Machine-learning estimates for materials that may not exist (not first-principles results)

| formula | space group | theory | ε(0) |
|---|---|---|---|
| ordered ZnSiAs₀.₅P₁.₅ | #5 | ML-HSEsol | 10.8 |
| HfWCo2Sn2 | P-4m2 | ML-r2SCAN and r2SCAN+rVV10 | 30.9 |